A fitted model's guesses for real and hypothetical materials

- Ca2CrGeO6 in P2_1/c: ML-r2SCAN+U and HSE06 ε_∞ 4.93